# Predictions of a model fitted to DFT

Formula & Symmetry & Theory & Enthalpy of formation [eV/atom] \\
\hline
monoclinic Zn$_3$AgCa$_3$ & No. 12 & ML-r2SCAN & -0.26 \\
trigonal Ag$_3$Al$_8$Mg$_6$La$_4$ & No. 156 & ML-r2SCAN & -0.32 \\